Approximate values from a learned model for real and hypothetical materials (not calculations):

IrSm₂Ca₅ [P1] by ML-DFT (r2SCAN) (remark: 4f levels left out) => estimated band gap 0.00 eV